Machine-learning estimates for real and hypothetical materials (not calculations).

crystal & symmetry & method & product of resistivity and mean free path [×10⁻¹⁶ Ω m²] \\
\hline
Sr$_2$Rh$_5$CuAs$_2$ & P4/mbm & ML-r2SCAN meta-GGA & 21 \\
SrZn$_7$NiPd$_6$Pb$_5$ & Pnma & ML-r2SCAN meta-GGA & 20 \\